Estimates for ideal, clean interfaces

We ran ML-predicted r2SCAN+rVV10 on Au(111) in contact with LaInO<sub>3</sub>(100) (orthorhombic perovskite type) (remark: this method failed a lab check: a work of adhesion's change between two substrates) and found that its interface separation energy is 0.94 J/m².

We ran ML-predicted r2SCAN+rVV10 on Pm-3m CoGa(111) on Fd-3m LaNi2(100) and found that its work of separation per unit area is 3.42 J/m².

We ran ML-predicted r2SCAN+rVV10 on Ni(001) in contact with MgTiO<sub>3</sub>(0001) (ilmenite type) (remark: this method failed a lab check: a work of adhesion's change between two substrates) and found that its interface separation energy is 0.98 J/m².

We ran ML-predicted r2SCAN+rVV10 on P21/c Sr2B2O5(001) on Pnma GdAlO3(100) and found that its work of separation per unit area is 1.73 J/m².

We ran ML-predicted r2SCAN+rVV10 on P63/mmc Ti2AlC(0001) on Pm-3m VRh3(111) and found that its work of separation per unit area is 5.34 J/m².

We ran ML-predicted r2SCAN+rVV10 on P6<sub>3</sub>/mmc Ti<sub>2</sub>AlC(0001)/P6/mmm ThIr<sub>5</sub>(11-21) and found that its work of separation per unit area is 5.43 J/m².

When Im-3m Ta(110)/P-3m1 Hf<sub>2</sub>N<sub>2</sub>S(0001) is calculated with ML-predicted r2SCAN+rVV10 (remark: this method failed a lab check: work of separation), the work of separation per unit area is 3.25 J/m².

We ran ML-predicted r2SCAN+rVV10 on R-3c InF<sub>3</sub>(10-14)/R3m GeTe(11-20) and found that its work of separation per unit area is 0.71 J/m².

When Ir(111) in contact with ZrO<sub>2</sub>(100) (polar orthorhombic hafnia structure) is calculated with ML-predicted r2SCAN+rVV10 (remark: this method failed a lab check: a work of adhesion's change between two substrates), the interface separation energy is 1.42 J/m².

We ran ML-predicted r2SCAN+rVV10 on P6<sub>3</sub>/mcm Hf<sub>5</sub>Al<sub>3</sub>N(10-10)/Pm-3m TlBr(110) (remark: this method failed a lab check: work of separation) and found that its work of separation per unit area is 0.9 J/m².

We ran ML-predicted r2SCAN+rVV10 on Fd-3m Fe3O4(100) on I4/mcm TlInSe2(211) (remark: this method failed a lab check: work of separation) and found that its work of separation per unit area is 0.63 J/m².

We ran ML-predicted r2SCAN+rVV10 on Pm-3m Cu3Au(100) on Fd-3m Si(110) (remark: this method failed a lab check: work of separation) and found that its work of separation per unit area is 3.09 J/m².

When P4/mcc NbTe<sub>4</sub>(100)/R32 Ni<sub>3</sub>S<sub>2</sub>(01-12) is calculated with ML-predicted r2SCAN+rVV10, the work of separation per unit area is 1.25 J/m².

We ran ML-predicted r2SCAN+rVV10 on Pm-3m AuZn(110)/Pnma SrNbO<sub>3</sub>(100) and found that its work of separation per unit area is 1.96 J/m².

When Fd-3m Lu2Sn2O7(110) on F-43m BeTe(110) is calculated with ML-predicted r2SCAN+rVV10, the work of separation per unit area is 0.73 J/m².

We ran ML-predicted r2SCAN+rVV10 on Cmcm BaPd(010)/I4<sub>1</sub>/amd ZrSiO<sub>4</sub>(110) (remark: this method failed a lab check: work of separation) and found that its work of separation per unit area is 0.71 J/m².

When I4/mmm In(110)/Pnma PtSi(011) is calculated with ML-predicted r2SCAN+rVV10, the work of separation per unit area is 1.63 J/m².

We ran ML-predicted r2SCAN+rVV10 on Im-3m Li(100) on C2/m In2Si2O7(110) (remark: this method failed a lab check: work of separation) and found that its work of separation per unit area is 2.36 J/m².

When Al(111) on La2SiO5(100) (X1 oxyorthosilicate structure) is calculated with ML-predicted r2SCAN+rVV10 (remark: this method failed a lab check: a work of adhesion's change between two substrates), the interface separation energy is 1.03 J/m².

We ran ML-predicted r2SCAN+rVV10 on P-6m2 WN(0001) on P2/c YTaO4(001) (remark: this method failed a lab check: work of separation) and found that its work of separation per unit area is 2.36 J/m².

When Fm-3m Co<sub>2</sub>MnSi(110)/Fm-3m NaI(110) is calculated with ML-predicted r2SCAN+rVV10 (remark: this method failed a lab check: work of separation), the work of separation per unit area is 0.57 J/m².

We ran ML-predicted r2SCAN+rVV10 on Pm-3m RuAl(110)/Pm-3m TmIn<sub>3</sub>(110) and found that its work of separation per unit area is 2.76 J/m².

When Fd-3m LaRu<sub>2</sub>(110)/Fd-3m NdPt<sub>2</sub>(110) is calculated with ML-predicted r2SCAN+rVV10, the work of separation per unit area is 4 J/m².

When Pnma BaBr<sub>2</sub>(100)/R-3m Bi<sub>2</sub>Se<sub>3</sub>(0001) is calculated with ML-predicted r2SCAN+rVV10, the work of separation per unit area is 0.2 J/m².

We ran ML-predicted r2SCAN+rVV10 on Pnma LaInO<sub>3</sub>(100)/P-4m2 AlGaAs<sub>2</sub>(112) [zincblende (110)] and found that its work of separation per unit area is 1.61 J/m².

We ran ML-predicted r2SCAN+rVV10 on P4mm BaTiO3(100) on Fd-3m ZnAl2O4(100) and found that its work of separation per unit area is 2.37 J/m².

We ran ML-predicted r2SCAN+rVV10 on Pnma PtGe(001) on I4/mmm WSi2(001) and found that its work of separation per unit area is 2.61 J/m².

We ran ML-predicted r2SCAN+rVV10 on Pnma MoGe<sub>2</sub>(101)/Pm-3n V<sub>3</sub>Sb(100) and found that its work of separation per unit area is 3.63 J/m².

We ran ML-predicted r2SCAN+rVV10 on I4/mmm Mn<sub>2</sub>Au(103)/Im-3m Li(100) and found that its work of separation per unit area is 1.84 J/m².

When Pbcn W<sub>2</sub>C(010)/Pnma YAlO<sub>3</sub>(001) is calculated with ML-predicted r2SCAN+rVV10 (remark: this method failed a lab check: work of separation), the work of separation per unit area is 2.5 J/m².

We ran ML-predicted r2SCAN+rVV10 on P6/mmm ThIr<sub>5</sub>(0001)/Fm-3m InTe(111) and found that its work of separation per unit area is 2.51 J/m².

We ran ML-predicted r2SCAN+rVV10 on I4/mmm TiGa<sub>3</sub>(112)/C2/c BiO<sub>2</sub>(100) (remark: this method failed a lab check: work of separation) and found that its work of separation per unit area is 2.14 J/m².